Learned estimates of DFT results for known or invented materials (not calculations).

[ML-r2SCAN] MoCo₂N₃(141) slab in Imm2: vacuum work function = 4.65 eV
[ML-r2SCAN] glassy (ZnO)₀.₆₇₄(Ga₂O₃)₀.₁₂₄(SiO₂)₀.₁₃₅(SnO₂)₀.₀₆₇ (remark: a learned potential made the glass): low-frequency dielectric constant = 11.4